Crystal  Symmetry  Case  Method  Remark  Result
AuV10Cu7(112) slab  P4/mmm  -  an ML model of the study of adsorption in HSE06+D4 (starting from r2SCAN+rVV10's structures)  -  O* adsorption energy ΔE_ads (hybrid DFT, HSE06+D4) -2.55 eV
SiO2–Sc2O3–TiO2–SrO glass (60.6 mol% SiO2, 14.3 mol% Sc2O3, 16 mol% TiO2, 9.1 mol% SrO)  -  -  ML-r2SCAN+rVV10  a learned potential made the glass  per-atom formation energy -3.24 eV/atom
BaGe3Fe3TiO12  P1  -  ML-r2SCAN meta-GGA  -  heat of formation -2.07 eV/atom
Si0.71Mg0.29O0.67N0.69 glass  -  -  ML-r2SCAN+rVV10  a learned potential made the glass  per-atom formation energy -1.97 eV/atom
ZnCuBe7  I4_1md  -  ML-r2SCAN meta-GGA  -  bulk elastic modulus 133 GPa
Sc3Cu4Si4(101) slab  Immm  -  ML-r2SCAN meta-GGA  -  work function Φ 4.02 eV
RbZn4As3  P4/mmm  at 300 K  ML-r2SCAN meta-GGA  -  lattice thermal conductivity without isotope scattering 1.51 W m-1 K-1
C28H32PbN2O4P2S4  P-1  -  ML-r2SCAN+rVV10  -  hole effective mass m_h* 9.9 m₀